Estimates from a network trained on simulations (not simulated directly).

[ML-r2SCAN+rVV10] amorphous Al53Y38Si9 oxide (remark: a learned potential made the glass): mass density ρm = 3.9 g/cc
[ML-r2SCAN+rVV10] amorphous Si75Al14La11 oxynitride with 24% N (remark: a learned potential made the glass): mass density ρm = 3.1 g/cc
[ML-r2SCAN+rVV10] a-Si₂₁La₁₉.₄O₃₆.₃N₂₃.₂ (remark: a learned potential made the glass): mass density ρm = 4.9 g/cc
[ML-r2SCAN+rVV10] amorphous Si41P36K23 oxide (remark: a learned potential made the glass): mass density ρm = 2.3 g/cc